A fitted model's guesses for materials that may not exist.

ML-r2SCAN run on CrGe2Ni9 (space group P4/mmm) finished: resistivity at 300 K = 44.0 μΩ cm
ML-r2SCAN run on CSbZr3 (space group Cmcm) finished: resistivity at 300 K = 38.0 μΩ cm